Estimates for ideal, clean interfaces

BaNiO3(11-20) covered by ZrRu(110) | surrogate r2SCAN+rVV10 (remark: this method failed a lab check: work of separation) | interfacial work of separation: 4.78 J/m²
FeGa3(101) covered by BaBiO3(10-1) | surrogate r2SCAN+rVV10 | interfacial work of separation: 2.43 J/m²